ML-DFT (r2SCAN) predicts that a neutral vacancy on the rhenium sublattice (V(Re)) in Co₅Re₆Mo₂Ir₃ (space group P2₁/c) (Re-rich growth conditions) has a defect formation energy of 2.43 eV.
ML-r²SCAN with hybrid band edges gives a-Sc₀.₇Zr₀.₃O₁.₄₁N₀.₁₆ deposited on InSb (remark: a learned potential made the glass; this method failed a lab check) a conduction-edge offset (Sc₀.₇Zr₀.₃O₁.₄₁N₀.₁₆ relative to InSb) of 2.85 eV.
ML-r²SCAN with HSE06's shift gives melt-quenched amorphous Nb–Hf–La–Si–O (20.6 at.% Nb, 6.1 at.% Hf, 2.1 at.% La, 1.5 at.% Si and 69.7 at.% O) (remark: a learned potential made the glass; this method failed a lab check) an estimated optical band gap (Tauc) of 4.29 eV.
ML-DFT (r2SCAN) predicts that LiAgAl₂Se₄ (space group C2/m) has an estimated band gap Eg of 1.99 eV.
ML-r²SCAN+rVV10 predicts that melt-quenched amorphous SiTeSeS (atomic ratio Si:Te:Se:S = 46:25:15:14) (remark: a learned potential made the glass) has a density of 3.38 g/cm^3.
ML-r²SCAN+rVV10 predicts that RbLaTi₂O₆ (space group Pm3̄m) has an estimated band gap Eg of 2.28 eV.
ML-DFT (r2SCAN) gives a Be₃LaH₈(221) slab (space group Pm3̄m) a surface energy of 0.50 J m-2.
an ML model of the study of a defect (r²SCAN, against HSE06's band edges) predicts that a phosphorus-for-sulfur substitution (P(S)) in Sm₃AlS₆ (space group Cmc2₁) (remark: further charges may be stable) has an E_form (mid-gap Fermi level, growth conditions favoring the defect) of 1.31 eV.
ML-hybrid DFT (HSE06) gives the (010) surface of SrMn2Bi2 (space group P21/m) (from the bulk band edges) a VBM depth below vacuum of 3.92 eV.
ML-HSE06 + spin-orbit coupling predicts that the In₀.₃₁₂₅Al₀.₆₈₇₅As/MgSe interface on a (001) Hg₀.₁₂₅Mg₀.₈₇₅Se substrate (remark: this method failed a lab check) has a conduction band step from In₀.₃₁₂₅Al₀.₆₈₇₅As to MgSe of 0.13 eV.
ML-DFT (r2SCAN) gives Sr7Ag3H12Cl5 (space group P-6) an effective hole mass of 3.5 m₀.
an ML model of a dielectric-dependent hybrid + spin-orbit coupling gives the β-In₀.₂₅Ga₁.₇₅O₃/β-In₀.₅Ga₁.₅O₃ interface on a (010) β-Ga₂O₃ substrate (remark: this method failed a lab check) a conduction band step from β-In₀.₂₅Ga₁.₇₅O₃ to β-In₀.₅Ga₁.₅O₃ of -0.27 eV.
ML-DFT (r2SCAN) gives HfPtZn (space group C2/m) a plasma frequency ωp of 4.14 eV.
ML-r²SCAN+rVV10 predicts that amorphous B41Ga24N24H11 at 3.049 g/cm³ (remark: a learned potential made the glass) has a ΔEf of -0.20 eV/atom.
ML-DFT (r2SCAN) predicts that Ru₃RhAl₄ (space group I4/mmm) has a formation energy per atom of -0.85 eV/atom.
ML-r²SCAN with HSE06 band edges predicts that interstitial N in MgBe3SnN4 (space group P1) (in the growth that favours it most) (remark: further charges may be stable) has an E_form (EF at midgap) of 3.92 eV.
ML-HSE06 on a learned potential's paths predicts that cadmium vacancy hopping in Sc₂Cd₃InSb₃S₃ (space group R3m) (ion charge: 2, path: the easiest) has a migration energy barrier of 0.62 eV.
ML-DFT (r2SCAN) predicts that In₄TlBiO₆ (space group C2) has an effective hole mass of 1.56 m₀.
ML-DFT-PBEsol predicts that RbZr₂S₄ (space group P2₁/m) has a room-temperature resistivity of 100 uOhm cm.
ML-r²SCAN+rVV10 predicts that MgZnS₂ (space group P4̄m2) has a κL (avg., isotopically pure, 300 K, r2SCAN-BTE) of 18.8 W/m-K.
ML-DFT (r2SCAN) predicts that a film of La₃Sn₇ on O-terminated diamond(100) has an interface energy of -3.57 J m-2.
ML-HSE06 + spin-orbit coupling predicts that the In₀.₂₅Ga₀.₇₅As₀.₄₃₇₅P₀.₅₆₂₅/Al₀.₈₇₅Ga₀.₁₂₅As interface on a (001) GaAs substrate (remark: this method failed a lab check) has a valence band step from Al₀.₈₇₅Ga₀.₁₂₅As to In₀.₂₅Ga₀.₇₅As₀.₄₃₇₅P₀.₅₆₂₅ of 0.27 eV.
ML-DFT (r2SCAN) gives amorphous Se58Al33Sr9 oxide (remark: a learned potential made the glass) a static relative permittivity of 7.7.
ML-DFT (r2SCAN) gives YbPdTl (space group P6̄2m) an estimated band gap Eg of 0.00 eV.
ML-r²SCAN+rVV10 gives Cs₃CeY₂S₆ (space group C2/m) a formation energy per atom of -2.16 eV/atom.
ML-DFT (r2SCAN) predicts that SrK₂ (space group P6₃/mmc) has a bulk modulus K of 8.2 GPa.
ML-DFT (r2SCAN) gives double perovskite La₂MnTiO₆ a static dielectric constant ε0 of 37.5.
ML-DFT (r2SCAN) gives an AuPdP(111) slab (space group P4/nmm) a surface energy of 0.59 J m-2.
ML-r²SCAN+rVV10 predicts that H₁₅C₁₇S₃O₃ (space group P4₂/mnm) has a G-modulus of 6.9 GPa.
an ML model of a dielectric-dependent hybrid + spin-orbit coupling predicts that β-Al1.5In0.25Ga0.25O3/β-Al0.75In0.5Ga0.75O3 on β-Al0.25In0.25Ga1.5O3(010) (remark: this method failed a lab check) has a conduction band step from β-Al₁.₅In₀.₂₅Ga₀.₂₅O₃ to β-Al₀.₇₅In₀.₅Ga₀.₇₅O₃ of -0.96 eV.
ML-HSE06 + spin-orbit coupling predicts that the ZnS₀.₁₈₇₅Te₀.₈₁₂₅/In₀.₂₅Al₀.₆₂₅Ga₀.₁₂₅P interface on a (001) GaAs substrate (remark: this method failed a lab check) has a valence band step from In₀.₂₅Al₀.₆₂₅Ga₀.₁₂₅P to ZnS₀.₁₈₇₅Te₀.₈₁₂₅ of 0.86 eV.
ML-r²SCAN+rVV10 predicts that Rb₃Rh₂F₉ (space group P6₃/mmc) has a CBM effective mass of 8.7 m₀.